# Estimates from a network trained on simulations for materials that may not exist

At the ML-r²SCAN level, potassium lutetium tetrafluoride (Pnma, no. 62) (remark: without LO-TO splitting) shows a highest-frequency Γ mode without LO–TO splitting of 472 cm-1.
According to ML-r2SCAN+rVV10, a MgTaN2(110) slab (P4/mmm, no. 123) has a workfunction of 2.40 eV.
At the ML-r²SCAN level, ScNb3C4 (R-3m, no. 166) shows a bulk resistivity at room temperature of 42.0 μΩ-cm.
At the ML-r2SCAN+rVV10 with HSE06 band edges level, Pt(001) on MgAl2O4(001) (spinel structure) shows an E_c − E_F at the interface of 3.98 eV.
According to ML-r²SCAN, Ca25Al4In6S40 (P-1, no. 2) has a conduction-band effective mass of 0.68 mₑ.
According to ML-r²SCAN, amorphous Hf63Si27La6Mo4 oxide (remark: a learned potential made the glass) has a low-frequency dielectric constant of 13.9.
At the ML-HSE06 level, Sr4Mg4Fe3H22 (P-43m, no. 215) shows a predicted energy gap of 3.70 eV.
At the ML-r2SCAN+rVV10 level, amorphous Ta65Hf35 oxide (remark: a learned potential made the glass) shows an energy of formation from the elements of -3.25 eV atom⁻¹.